1. CuAlTeO in Cc, at 300 K: ML-r²SCAN C_V per unit volume 1.9 MJ/(m³ K)